Output of a DFT surrogate for materials that may not exist.

ML-r²SCAN run on La2Pt4CP3 (P-4m2) finished: DOS at EF = 0.35 per eV per atom
ML-r²SCAN run on Y2Pd2In (Cmmm) finished: hyperbolic bandwidth = 0.00 eV
ML-r2SCAN+rVV10 with HSE06 band edges run on monoclinic BiVO4(11-1)/tetragonal InPS4(100) interface finished: electron barrier from the substrate into the film = 0.0 eV
ML-r²SCAN run on Au4 Ga2 Y1 (Cmmm) finished: T_Debye = 174 K